orthorhombic HfPt2Ga5 in #71; ML-r2SCAN; quasi-static Q_LSPR (−ε_1/ε_2) at 633 nm 0.03
tetragonal CaAg2CdSn in #107; ML-r2SCAN; quasi-static Q_LSPR (−ε_1/ε_2) at 633 nm 0.43
orthorhombic Ni5AuZn6 in #65; ML-r2SCAN; quasi-static Q_LSPR (−ε_1/ε_2) at 633 nm 0.53
rhombohedral Th2U3TlPt4 in #166; ML-r2SCAN; quasi-static Q_LSPR (−ε_1/ε_2) at 633 nm 0.15
orthorhombic Ca2Zn2Al in #71; ML-r2SCAN; quasi-static Q_LSPR (−ε_1/ε_2) at 633 nm 0.85
tetragonal BaCaP2Ir in #123; ML-r2SCAN; quasi-static Q_LSPR (−ε_1/ε_2) at 633 nm 0.01
hexagonal Zr6TaBi2 in #189; ML-r2SCAN; quasi-static Q_LSPR (−ε_1/ε_2) at 633 nm 0.10
trigonal Zn7Li2 in #162; ML-r2SCAN; quasi-static Q_LSPR (−ε_1/ε_2) at 633 nm 1.16
YMg3In9 in C2/m; ML-r2SCAN; quasi-static Q_LSPR (−ε_1/ε_2) at 633 nm 0.99
monoclinic BaCo2Sn9 in #6; ML-r2SCAN; quasi-static Q_LSPR (−ε_1/ε_2) at 633 nm 0.08
trigonal La2Ir4SnGa in #164; ML-r2SCAN; quasi-static Q_LSPR (−ε_1/ε_2) at 633 nm 0.17
monoclinic TiRu2 in #8; ML-r2SCAN; quasi-static Q_LSPR (−ε_1/ε_2) at 633 nm 0.03